Crystal & Symmetry & Theory & Hole mass [m_e] \\
\hline
MnO8P2 & No. 15 & ML-r2SCAN+U & 9.0 \\
BH7I4MnO2Se8 & No. 2 & ML-r2SCAN+rVV10 & 2.92 \\
Bi4MoO12Te & No. 4 & ML-r2SCAN & 4.4 \\
gallium vanadium oxide GaV2O6 & No. 12 & ML-r2SCAN+U+rVV10 & 7.4 \\
nickel tungsten oxide Ni5W2O12 & No. 5 & ML-r2SCAN+U & 7.9 \\
C11H12BrClN2O2 & P-1 & ML-r2SCAN+rVV10 & 8.5 \\
yttrium sulfide YS2 & No. 14 & ML-r2SCAN & 0.44 \\
ordered CsBr0.75Cl0.25 & No. 31 & ML-r2SCAN & 5.3 \\